# Values estimated by a neural network for known or invented materials

## Ag2B2S3Se (space group P3_1), Ag vacancy (V_Ag)
ML-r²SCAN with HSE06 band edges results
remark: further charges may be stable
E_c − ε(0/−1): 2.65 eV

## BaN2Si (space group Pbca), C at the N position (C_N)
ML-DFT-HSE06 results
remark: further charges may be stable
E_c − ε(0/−1): 2.41 eV

## Cu3Sb4Y3 (space group I-43d), Zn at the Y position (Zn_Y)
ML-DFT-HSE06 results
remark: further charges may be stable
E_c − ε(0/−1): 0.62 eV

## Ba4Nb2O9 (space group P6_3/m), Ta at the Nb position (Ta_Nb)
ML-DFT-HSE06 results
remark: further charges may be stable
E_c − ε(0/−1): 0.63 eV